# Estimates from a network trained on simulations for materials that may not exist

ZnSe2H2(111) slab (#43) by ML-DFT (r2SCAN) → valence band maximum below the vacuum level 5.76 eV
Bi2NiO4 (Cmce), (100) surface by ML-r2SCAN+U → valence band maximum below the vacuum level 5.16 eV
SO2Br2(100) slab (#43) by ML-r2SCAN+rVV10 → valence band maximum below the vacuum level 7.54 eV
Cs6PbO4 (cesium lead oxide) (#186), (10-10) surface by ML-r2SCAN+rVV10 → valence band maximum below the vacuum level 1.76 eV